Task: estimate the ML-HSE06, on the structure from r2SCAN+rVV10 result for hexagonal PbW17Se36 (P-6m2).
Answer: electronic permittivity in HSE06 12.4